| Compound | Method | Remark | Barrier height ΦBn [eV] |
|---|---|---|---|
| bcc niobium (111)/cubic gallium phosphide (110) contact, lattice match 2 | ML-r2SCAN+rVV10 with HSE06 band edges | this method failed a lab check | 1.23 |
| tetragonal molybdenum disilicide (001)/monoclinic scandium disilicate (110) contact | ML-r2SCAN+rVV10 with HSE06 band edges | this method failed a lab check | 1.40 |
| tetragonal Mn3Ga (112)/cubic lithium antimonide (111) contact | ML-r2SCAN+rVV10 with HSE06 band edges | this method failed a lab check | 0.61 |
| hexagonal YGa2 (0001)/rhombohedral boron (10-11) contact | ML-r2SCAN+rVV10 with HSE06 band edges | this method failed a lab check | 1.27 |
| fluorite-type praseodymium dihydride (111)/rhombohedral indium monoselenide (0001) contact | ML-r2SCAN+rVV10 with HSE06 band edges | this method failed a lab check; 4f levels left out | 0.11 |
| cubic ZrRh3 (100)/silica (100) (P41212) contact | ML-r2SCAN+rVV10 with HSE06 band edges | this method failed a lab check | 3.15 |
| tetragonal MnIr (110)/tetragonal iron trigallide (111) contact, lattice match 2 | ML-r2SCAN+rVV10 with HSE06 band edges | this method failed a lab check | 0.33 |
| cubic erbium antimonide (100)/mullite-type Bi2Al4O9 (010) contact | ML-r2SCAN+rVV10 with HSE06 band edges | this method failed a lab check; 4f levels left out | 0.81 |
| hexagonal ruthenium (10-11)/cubic zinc sulfide (111)B contact, lattice match 2 | ML-r2SCAN+rVV10 with HSE06 band edges | this method failed a lab check | 1.58 |
| hexagonal dysprosium (10-11)/trigonal CaMg2As2 (0001) contact | ML-r2SCAN+rVV10 with HSE06 band edges | this method failed a lab check; 4f levels left out | 0.42 |
| cubic Co2MnSi (111)/tetragonal CuBSe2 (101) contact | ML-r2SCAN+rVV10 with HSE06 band edges | this method failed a lab check | 1.58 |
| orthorhombic CaAg (001)/hexagonal cadmium oxide (0001)A contact | ML-r2SCAN+rVV10 with HSE06 band edges | this method failed a lab check | -0.74 |
| Pm-3m HoMg(100) on Pnma Mg2SiO4(100) | ML-r2SCAN+rVV10 with HSE06 band edges | this method failed a lab check; 4f levels left out | 1.29 |
| R-3m Bi(0001) on P-1 HfZrO4(001) [baddeleyite (001)] | ML-r2SCAN+rVV10 with HSE06 band edges | this method failed a lab check | 1.58 |
| rutile ruthenium dioxide (100)/hexagonal gallium nitride (10-10) contact | ML-r2SCAN+rVV10 with HSE06 band edges | this method failed a lab check | 1.94 |
| tetragonal Hf5Te4 (100)/rhombohedral SnSb2Te4 (0001) contact | ML-r2SCAN+rVV10 with HSE06 band edges | this method failed a lab check | -0.25 |